{"formula": "MoO6Te", "sg": "C222_1, orthorhombic", "xc": "ML-r2SCAN+U", "predicted band gap [eV]": 1.97}